Learned estimates of DFT results for materials that may not exist

[ML-DFT (r2SCAN)] (110) LiBO₂ surface (Pca2₁), from the bulk band edges: ionization energy = 7.1 eV
[ML-DFT (r2SCAN)] (110) K₂HAsO₄·6H₂O surface (Cc): surface energy = 0.3 J m-2